# Predictions of a model fitted to DFT for real and hypothetical materials (not calculations)

KY(PO4)F (space group C2/m, No. 12)
functional: ML-DFT (r2SCAN)
optical permittivity ε_opt: 2.7

In0.25Al0.3125Ga0.4375N/Mg0.375Cd0.1875Hg0.4375O, pseudomorphic on GaN(0001)
functional: ML-HSE06+SOC
remark: this method failed a lab check
E_c(Mg0.375Cd0.1875Hg0.4375O) - E_c(In0.25Al0.3125Ga0.4375N): -0.5 eV

Ba5P4S15 (space group P-3m1, No. 164), vacancy-mediated Ba self-diffusion, ion charge: 2, path: the easiest
functional: ML-r2SCAN on a learned potential's paths
migration energy: 1.1 eV

a-SiO2/a-HfO2 heterostructure with a ternary oxide interlayer of 75 cation% Y and 25 cation% Mg
functional: ML-DFT (r2SCAN)
remark: a learned potential made the glass; this method failed a lab check; the HfO2 is largely crystalline
V_th shift: -0.39 V

CuMnBr6 (space group P-1, No. 2)
functional: ML-r2SCAN+U+rVV10
predicted bandgap: 0.1 eV

Zr3Nb2Fe8Zn2 (space group I-4, No. 82), (110) facet
functional: ML-DFT (r2SCAN)
surface energy σ: 2.3 J m-2

amorphous TiO2–La2O3–B2O3 (84.4 mol% TiO2, 9.8 mol% La2O3, 5.8 mol% B2O3)
functional: ML-DFT (r2SCAN)
remark: a learned potential made the glass
DC dielectric constant: 27

Ca2VO3 (space group C2/m, No. 12), neutral v_O, O-rich conditions
functional: ML-r2SCAN+U
defect formation enthalpy ΔH_f: 6.9 eV

CsKAs (space group P4mm)
functional: ML-DFT (r2SCAN)
bulk modulus B_0: 14 GPa

SrFe2S4 (space group I4/m, No. 87)
functional: ML-DFT (r2SCAN)
effective mass of holes: 1.7 m_0

Ni15Zn4Ge (space group P4/mmm, No. 123), (001) facet
functional: ML-DFT (r2SCAN)
surface energy σ: 2.0 J m-2

As (space group P63/mmc), dilute Zn solute
functional: ML-DFT (r2SCAN)
solution energy relative to the elemental solute: 0.4 eV

ScCu5In4 (space group P4/mmm, No. 123)
functional: ML-DFT (r2SCAN)
plasma energy: 5.7 eV

rhombohedral AlF3(01-12)/tetragonal Pb2ZrTiO6(110) [perovskite (100)]
functional: ML-r2SCAN+rVV10 with HSE06 band edges
E_v(AlF3) - E_v(Pb2ZrTiO6): -5.3 eV

amorphous Bi2O3-SrO-Al2O3 (molar ratio 79.8:16.5:3.7)
functional: ML-r2SCAN+rVV10
remark: a learned potential made the glass
dens.: 7.9 g/cm3

RbCuS (space group I4/mmm), (110) surface, from the bulk band edges
functional: ML-hybrid DFT (HSE06)
ionisation energy: 4.1 eV

amorphous Al2O3–HfO2–P2O5 (50.4 mol% Al2O3, 37.4 mol% HfO2, 12.2 mol% P2O5)
functional: ML-r2SCAN+rVV10
remark: a learned potential made the glass
energy of formation: -3.2 eV/atom

LaMnAl4 (space group Cmcm), (101) surface
functional: ML-DFT (r2SCAN)
electron work function: 3.8 eV

Sm3MnAlS7 (space group P63), neutral S vacancy, S-rich
functional: ML-r2SCAN+rVV10
defect formation enthalpy ΔH_f: 3.9 eV

4H-SiC/amorphous Sn0.8Al0.2O1.9 interface
functional: ML-r2SCAN with hybrid band edges
remark: a learned potential made the glass; this method failed a lab check
conduction band offset (CBO, barrier for electrons): -1.8 eV

Mn (space group Pm-3m)
functional: ML-DFT (r2SCAN)
α_V/3 at room temperature: 17 10⁻⁶/K

Sc2Co2Ga3 (space group C2/m)
functional: ML-DFT (r2SCAN)
G-modulus: 58 GPa

BaLaCuO2(BO3) (space group P4bm, No. 100)
functional: ML-DFT (r2SCAN)
electron effective mass: 0.9 m_0

C28H28At2Cd2N4O10 (space group P-1, No. 2)
functional: ML-r2SCAN+rVV10
electron effective mass: 9 m_0